Formula	Space group	Theory	Remark	Predicted band gap [eV]
HgSrO2	C2/m, no. 12	ML-G0W0 with spin-orbit coupling	-	4.35
RbBi16Se16S9	P1, no. 1	ML-HSE06	-	0.12
NH4In4I5	Cmm2	ML-HSE06	-	1.74
Al21PdAu2	P2/m	ML-HSE06	-	0.00
Ge3Te8Ir2	Cm, no. 8	ML-HSE06	-	0.29
ordered Sr0.5Ca0.5F2	I-4, no. 82	ML-HSE06	-	9.38
CsAgTeAs4Se6	P-1, no. 2	ML-HSE06	-	1.54
ordered Mg0.5Hg0.5As4	P21, no. 4	ML-HSE06	-	1.05
K2MnO3	Cmcm, no. 63	ML-HSE06	-	2.72
CsAgCu2As2Se6	P-1, no. 2	ML-HSE06	-	1.50
CsRb3Np3ScTe8	P-1	ML-HSE06	-	1.32
Ca3Al6GaAu2O16	P-1, no. 2	ML-HSE06	-	1.65
C24H22Na2O12P4	P-1, no. 2	ML-HSE06	-	3.95
YMn2Pd9	P4/mmm, no. 123	ML-HSE06	-	0.00
BUSe2F	P2/m, no. 10	ML-HSE06	-	1.31
KCoBrO6	P312, no. 149	ML-HSE06	-	2.84
PuBr3-type dysprosium(III) chloride	-	ML-HSE06	4f levels left out	4.65
Cs2Rb2Y2Zn2S7	C2/c, no. 15	ML-HSE06	-	3.37
C16H12BrSrN2O3S	P-1, no. 2	ML-HSE06	-	2.72
NpTiO6	C2/m, no. 12	ML-HSE06	-	2.62
Rb2CaHF3	Immm, no. 71	ML-HSE06	-	5.82
ordered Cd0.75Zn0.25Te	P-43m, no. 215	ML-evGW0	-	2.01
SrLaAsO	Pmc21	ML-HSE06	-	1.32
HfZr2TiO8	P-31m, no. 162	ML-HSE06	-	4.24
Be2Ge5N8	P21/m, no. 11	ML-HSE06	-	3.84
MgTaN2	Ama2, no. 40	ML-HSE06	-	0.00
SrNa2NiF6	P21/c, no. 14	ML-HSE06	-	6.50
Sn6GeO8	P63mc, no. 186	ML-HSE06	-	2.64
LiMg2InS4	I-4, no. 82	ML-HSE06	-	3.77
Hf3SnF8	I-42m, no. 121	ML-HSE06	-	1.57
SrGa2Ge2As2P2	C2/c, no. 15	ML-HSE06+D3	-	0.89
Zr2In2SiP2S12Cl2	Fd-3	ML-HSE06	-	2.45